Machine-learning estimates, not calculations

ML-HSE06 run on diamond cubic silicon in Fd-3m, No. 227, Na–Na complex (Naᵢ–Naᵢ) finished: binding energy (Naᵢ• + Naᵢ• + 2 e⁻ ⇌ (Naᵢ-Naᵢ)×, energy released on pairing) = -0.03 eV
ML-HSE06 run on InGaZnO4 in P2/m, S on O's site next to Ti on In's site, an ordered alloy finished: binding energy (neutral pair from neutral constituents, energy released on pairing) = -0.05 eV
ML-predicted HSE06 run on monoclinic zirconia in P2₁/c, No. 14, Be–Ge complex (BeZr–GeZr) finished: binding energy (Be_Zr′′ + Ge_Zr× ⇌ (Be_Zr-Ge_Zr)′′, energy released on pairing) = 0.43 eV
surrogate HSE06 run on rutile tin dioxide, Lu–C complex (Lu_Sn–Cᵢ) finished: binding energy (p-type limit, E_F = E_v, energy released on pairing) = 1.72 eV
surrogate r²SCAN run on 4H-silicon carbide, interstitial vanadium diffusion, q = +2 finished: migration barrier = 3.14 eV
ML-HSE06 run on hexagonal gallium nitride, vacancy–Cu complex (V_Ga–Cuᵢ) finished: binding energy (V_Ga′′ + Cuᵢ• ⇌ (V_Ga-Cuᵢ)′, energy released on pairing) = 3.94 eV
surrogate HSE06 run on β-gallium oxide in C2/m, No. 12, Ba–N complex (BaGa–NO) finished: binding energy (Ba_Ga′ + N_O• ⇌ (Ba_Ga-N_O)×, energy released on pairing) = 0.58 eV
estimated HSE06 run on rutile GeO2 in P42/mnm, Nb on Ge's site next to interstitial Co (remark: shallow levels aren't counted) finished: transition level ε(2+/0) measured from the VBM = 3.61 eV
surrogate HSE06 run on wurtzite beryllium oxide in P6₃mc, No. 186, As–F complex (AsBe–FO) (remark: shallow levels aren't counted) finished: transition level ε(2+/0) measured from the VBM = 4.62 eV
ML-estimated HSE06 run on alpha-alumina in R-3c, No. 167, P–Zr complex (PAl–ZrAl) finished: binding energy (neutral pair from neutral constituents, energy released on pairing) = 1.55 eV
estimated HSE06 run on HfO2 in P21/c, Se migration by the vacancy mechanism, monoclinic, on O's site, paired with a vacancy of O, charge +2 finished: migration barrier = 2.75 eV
ML-HSE06 run on monoclinic HfZrO₄ (HZO) in Pc, No. 7, Ta–W complex (TaHf–WHf), atomically ordered alloy (remark: shallow levels aren't counted) finished: acceptor ionization energy (0/-) = 4.63 eV